Approximate values from a learned model for known or invented materials (not calculations):

We ran ML-r2SCAN on a (102)-oriented surface of iron nickel mercury sulfide (Fe2NiHg2S10) (P2_1/c) and found that its ionisation energy is 5.13 eV. When a (001)-oriented surface of CsK2BS3 (Pnma) is calculated with ML-r2SCAN+rVV10, the ionisation energy is 3.60 eV. When a (11-21)-oriented surface of cesium calcium cadmium chloride (Cs3Ca2CdCl9) (P-3m1) is calculated with ML-r2SCAN+rVV10, the ionisation energy is 6.88 eV. We ran ML-r2SCAN on the (100) surface of VO(SeO3) (P21/c) and found that its ionisation energy is 5.79 eV. We ran ML-r2SCAN+U+rVV10 on a (010)-oriented surface of thallium oxide (Tl2O) (Cccm) and found that its ionisation energy is 4.60 eV. When a (10-11)-oriented surface of RbK2TbV2O8 (P-3m1) is calculated with ML-r2SCAN+rVV10 (remark: 4f levels left out), the ionisation energy is 5.49 eV. We ran ML-r2SCAN on a (111)-oriented surface of ZrVGe2O8 (Cm) and found that its ionisation energy is 5.75 eV. When the (110) surface of Nd2Ti2O7 (Fd-3m) is calculated with ML-r2SCAN (remark: 4f levels left out), the ionisation energy is 5.79 eV. We ran ML-r2SCAN+rVV10 on a (100)-oriented surface of Li3AgBi4Pt4S12 (I4/mmm) and found that its ionisation energy is 4.91 eV. We ran ML-r2SCAN on a (100)-oriented surface of Na4SiSe4 (P-43m) and found that its ionisation energy is 4.59 eV. When a (001)-oriented surface of Ca2OSe (Pmmn) is calculated with ML-r2SCAN, the ionisation energy is 4.57 eV. We ran ML-PBEsol on a (11-20)-oriented surface of zinc gallium oxide (ZnGa2O4) (R3m) and found that its ionisation energy is 6.37 eV. When a (001)-oriented surface of indium magnesium oxide (In2MgO4) (I4_1/amd) is calculated with ML-r2SCAN+U, the ionisation energy is 6.09 eV. We ran ML-r2SCAN on the (103) surface of Ra3Ho2O5Cl2 (I4/mmm) (remark: 4f levels left out) and found that its ionisation energy is 3.99 eV. When the (100) surface of La3BiS6 (P21/m) is calculated with ML-r2SCAN+rVV10, the ionisation energy is 5.54 eV. We ran ML-r2SCAN+U on a (11-20)-oriented surface of MnNb2AlBS3O6 (R-3c) and found that its ionisation energy is 5.97 eV. We ran ML-r2SCAN+rVV10 on a (10-11)-oriented surface of Sr7Hg2Sb2Te6 (P-3m1) and found that its ionisation energy is 4.07 eV. When a (010)-oriented surface of beryllium magnesium fluoride (BeMgF4) (Cmc2_1) is calculated with ML-r2SCAN+rVV10, the ionisation energy is 9.61 eV. When the (131) surface of ZnS (Cmcm) is calculated with ML-r2SCAN+rVV10, the ionisation energy is 6.09 eV. We ran ML-r2SCAN+rVV10 on the (100) surface of Zn6GaCu3Te12Se2 (P21) and found that its ionisation energy is 4.98 eV. When the (11-20) surface of Na2LiTaCr2O6 (P3m1) is calculated with ML-r2SCAN, the ionisation energy is 2.91 eV. We ran ML-r2SCAN on a (121)-oriented surface of Fe2SiS4 (Pnma) and found that its ionisation energy is 5.07 eV. We ran ML-r2SCAN on a (021)-oriented surface of Mo2Cd(SO4)F4 (Pmma) and found that its ionisation energy is 7.32 eV. When a (100)-oriented surface of silver zinc gallium selenide (AgZnGaSe3) (Cm) is calculated with ML-r2SCAN, the ionisation energy is 5.63 eV. We ran ML-r2SCAN+rVV10 on a (111)-oriented surface of Mo3SeF24 (Fm-3m) and found that its ionisation energy is 10.22 eV. When a (42-1)-oriented surface of calcium magnesium bismuth oxide (CaMgBi2O7) (C2/c) is calculated with ML-r2SCAN, the ionisation energy is 6.56 eV. When a (0001)-oriented surface of MgSiO3 (R-3c) is calculated with ML-r2SCAN, the ionisation energy is 5.55 eV. When the (0001) surface of Na3LiGaAsP11 (P-3m1) is calculated with ML-r2SCAN, the ionisation energy is 3.96 eV. When a (10-11)-oriented surface of mercury indium selenide (HgIn2Se2) (R-3m) is calculated with ML-r2SCAN+rVV10, the ionisation energy is 5.48 eV. When a (111)-oriented surface of Be3GeP2Te2 (P-4m2) is calculated with ML-r2SCAN+rVV10, the ionisation energy is 5.37 eV. We ran ML-r2SCAN on the (-111) surface of LiNbSbF9 (P-1) and found that its ionisation energy is 8.65 eV. When a (001)-oriented surface of NaMg2H3Se2O10 (C2/m) is calculated with ML-r2SCAN+U, the ionisation energy is 7.20 eV.